Estimated by a model fitted to DFT

With surrogate r2SCAN+rVV10, we obtain for the RuO₂(101)/Ca(111) interface an interfacial work of separation of 3.8 J/m^2.

Calculations on the Cu₂ZnSnSe₄(100)/MgAl₂O₄(100) interface with surrogate r2SCAN+rVV10 yield an interfacial work of separation of 1.29 J/m^2.

Calculations on the Mo₅Si₃(110)/Ni₃Si(110) interface with surrogate r2SCAN+rVV10 yield an interfacial work of separation of 5.18 J/m^2.

With surrogate r2SCAN+rVV10, we obtain for the Y₂C(101̄4)/HgPo(110) interface an interfacial work of separation of 2.42 J/m^2.

With surrogate r2SCAN+rVV10, we obtain for the Dy(0001)/ZrN(100) interface an interfacial work of separation of 2.28 J/m^2.

Calculations on the KDyS₂(101̄4)/PtAs₂(110) interface with surrogate r2SCAN+rVV10 yield an interfacial work of separation of 0.73 J/m^2.

Calculations on TiN(001) on HfGeO4(001) (scheelite structure) with surrogate r2SCAN+rVV10 (remark: this method failed a lab check: a work of adhesion's change between two substrates) yield an interfacial work of separation of 1.31 J/m^2.

With surrogate r2SCAN+rVV10, we obtain for Fm-3m Cu(100) on P-31m CdAs2O6(10-10) (remark: this method failed a lab check: work of separation) an interfacial work of separation of 2.06 J/m^2.

Calculations on R-3m CuAlO2(01-12) on Cmcm Sr2Ta2O7(010) with surrogate r2SCAN+rVV10 yield an interfacial work of separation of 0.85 J/m^2.

Calculations on the NaCl(110)–Pb(001) interface with surrogate r2SCAN+rVV10 (remark: this method failed a lab check: a work of adhesion's change between two substrates) yield an interfacial work of separation of 0.28 J/m^2.

With surrogate r2SCAN+rVV10, we obtain for the LaH₂(110)/Nb₃Se₄(101̄0) interface an interfacial work of separation of 1.3 J/m^2.

Calculations on the SnO₂(100)/BP(100) interface with surrogate r2SCAN+rVV10 yield an interfacial work of separation of 2.62 J/m^2.

With surrogate r2SCAN+rVV10, we obtain for the Co₂FeAl(110)/Sr₃Ti₂O₇(001) interface (remark: this method failed a lab check: work of separation) an interfacial work of separation of 0.76 J/m^2.

Calculations on the V₂AlC(0001)/Ac(100) interface with surrogate r2SCAN+rVV10 yield an interfacial work of separation of 2.63 J/m^2.

Calculations on the Bi(011̄5)/FeB(001) interface with surrogate r2SCAN+rVV10 yield an interfacial work of separation of 1.48 J/m^2.

With surrogate r2SCAN+rVV10, we obtain for the Sn(101)/HfSi(001) interface an interfacial work of separation of 1.9 J/m^2.